## RbSc2TlSe8 [R3]
ML-HSE06 results
estimated band gap Eg: 1.48 eV

## crystalline PtZn on amorphous HfO2 with 2 O/nm² between them
ML-r2SCAN results
remark: a learned potential made the glass; this method failed a lab check
gate electrode EWF: 5.10 eV